Machine-learning estimates, not calculations

F-43m CuI(100)/P4/nmm BiOCl(001) stack
functional: ML-estimated r2SCAN+rVV10
interface separation energy: 0.19 J m⁻²

I4/mcm W$_{2}$B(211)/Fm-3m Pt(110) stack
functional: ML-estimated r2SCAN+rVV10
interface separation energy: 5.36 J m⁻²

Pm-3m HoTl(100)/Fm-3m NdS(100) stack
functional: ML-estimated r2SCAN+rVV10
interface separation energy: 1.5 J m⁻²

P6$_{3}$/mmc C(0001)/P4$_{2}$/mnm MoO$_{2}$(001) stack
functional: ML-estimated r2SCAN+rVV10
interface separation energy: 0.54 J m⁻²

P6$_{3}$/mmc Zr$_{2}$InN(0001)/Im-3m Li(111) stack
functional: ML-estimated r2SCAN+rVV10
interface separation energy: 1.86 J m⁻²

R-3 La$_{4}$Ti$_{3}$O$_{12}$(0001)/R-3m Ba$_{3}$As$_{2}$O$_{8}$(0001) stack
functional: ML-estimated r2SCAN+rVV10
interface separation energy: 1.36 J m⁻²

R-3m RbHoSe$_{2}$(11-20)/Pnma SrCaGe(001) stack
functional: ML-estimated r2SCAN+rVV10
interface separation energy: 0.87 J m⁻²

P63/mmc TlInS2(0001) on Cmcm InVO4(010)
functional: ML-estimated r2SCAN+rVV10
interface separation energy: 0.48 J m⁻²

Pm-3m HoTl(110)/Fd-3m ZrW$_{2}$(110) stack
functional: ML-estimated r2SCAN+rVV10
interface separation energy: 3.47 J m⁻²

Pnma Ni$_{2}$Ge(101)/P6$_{3}$/mmc Er(0001) stack
functional: ML-estimated r2SCAN+rVV10
interface separation energy: 3.58 J m⁻²

P6$_{2}$22 NbGe$_{2}$(0001)/Fd-3m ScNi$_{2}$(111) stack
functional: ML-estimated r2SCAN+rVV10
interface separation energy: 4.31 J m⁻²

C2/c ZnSiO$_{3}$(110)/F-43m ZnS(110) stack
functional: ML-estimated r2SCAN+rVV10
interface separation energy: 0.45 J m⁻²

P6/mmm FeSn(20-21) on C2/m Pt3Si(110)
functional: ML-estimated r2SCAN+rVV10
interface separation energy: 2.77 J m⁻²

P6$_{3}$/mmc Hf(10-10)/Fd-3m LuIr$_{2}$(100) stack
functional: ML-estimated r2SCAN+rVV10
interface separation energy: 5.12 J m⁻²

P-4m2 CdZnTe$_{2}$(100) [zincblende (110)]/F-43m InAs(110) stack
functional: ML-estimated r2SCAN+rVV10
interface separation energy: 1.07 J m⁻²

P4$_{2}$/nmc ZrO$_{2}$(001)/I4mm BaSrTi$_{2}$O$_{6}$(110) [perovskite (100)] stack
functional: ML-estimated r2SCAN+rVV10
interface separation energy: 1.46 J m⁻²

Fm-3m Pb(100) on P43212 ZnP2(001)
functional: ML-estimated r2SCAN+rVV10
remark: this method failed a lab check: work of separation
interface separation energy: 0.67 J m⁻²

I-42m V3S(110) on I41/amd MoB(001)
functional: ML-estimated r2SCAN+rVV10
interface separation energy: 4.15 J m⁻²

Sr(111) bonded to Na$_{2}$O(110)
functional: ML-estimated r2SCAN+rVV10
remark: this method failed a lab check: a work of adhesion's change between two substrates
work of interfacial separation per unit area: 1.02 J m⁻²

Pnma Sr$_{2}$Si(001)/P6$_{3}$mc ZnO(11-20) stack
functional: ML-estimated r2SCAN+rVV10
interface separation energy: 1.43 J m⁻²

Cmcm TlI(001)/Pm-3m KTaO$_{3}$(110) stack
functional: ML-estimated r2SCAN+rVV10
interface separation energy: 0.56 J m⁻²

Ccce AuSn$_{4}$(001)/Pnma PdSi(011) stack
functional: ML-estimated r2SCAN+rVV10
interface separation energy: 1.62 J m⁻²

I4/mmm In(110)/P4$_{1}$2$_{1}$2 TeO$_{2}$(101) stack
functional: ML-estimated r2SCAN+rVV10
remark: this method failed a lab check: work of separation
interface separation energy: 0.67 J m⁻²

Fm-3m Rh(111)/I4/mmm OsAl$_{2}$(001) stack
functional: ML-estimated r2SCAN+rVV10
remark: this method failed a lab check: work of separation
interface separation energy: 4.46 J m⁻²

R-3m Bi2Te3(0001) on Immm CsS(010)
functional: ML-estimated r2SCAN+rVV10
interface separation energy: 0.24 J m⁻²

P6$_{3}$/mmc Zr(0001)/P4/nmm Ta$_{2}$Se(001) stack
functional: ML-estimated r2SCAN+rVV10
interface separation energy: 1.96 J m⁻²

Cmcm TiSi$_{2}$(021)/Pnma Pt$_{2}$Ge$_{3}$(100) stack
functional: ML-estimated r2SCAN+rVV10
interface separation energy: 2.82 J m⁻²

Pm-3m CoGa(110)/Pm-3m SrTiO$_{3}$(110) stack
functional: ML-estimated r2SCAN+rVV10
remark: this method failed a lab check: work of separation
interface separation energy: 1.04 J m⁻²

I-42d CuGaSe$_{2}$(101)/R-3m CuAlO$_{2}$(01-12) stack
functional: ML-estimated r2SCAN+rVV10
interface separation energy: 0.76 J m⁻²

Fddd TiGe$_{2}$(111)/Fd-3m C(111) stack
functional: ML-estimated r2SCAN+rVV10
remark: this method failed a lab check: work of separation
interface separation energy: 4.26 J m⁻²

Fm-3m HgPo(100)/Pm-3m K$_{3}$AuO(110) stack
functional: ML-estimated r2SCAN+rVV10
remark: this method failed a lab check: work of separation
interface separation energy: 0.54 J m⁻²

Immm Nb$_{3}$B$_{4}$(001)/Pm-3m TbMg(110) stack
functional: ML-estimated r2SCAN+rVV10
interface separation energy: 2.94 J m⁻²